Rough figures, taken from calculations and perturbed at random

## ferroelectric orthorhombic HfO2, V_Hf vacancy next to an O vacancy
approximate HSE06 results
remark: v_Hf–v_O(-4) may not be converged; v_Hf(-4) may not be converged; v_Hf can rearrange into a lower defect
binding energy of the complex formed via v_Hf(-4) + v_O(0) → v_Hf–v_O(-4): 0.56 eV

## bixbyite Y2O3, F_O-Ge_Y pair
approximate HSE06 results
binding energy associated with F_O(0) + Ge_Y(-1) → F_O–Ge_Y(-1): 1.39 eV

## Si, interstitial As carrying total charge -1, diamond-cubic
approximate r2SCAN results
energy barrier for diffusion (excluding formation) (in all three dimensions): 0.77 eV

## BeO (P63mc), -1 state of vacancy-assisted Sc on Be sites (with V_Be), wurtzite
approximate HSE06 results
migration barrier (within the (0 0 1) plane): 2.28 eV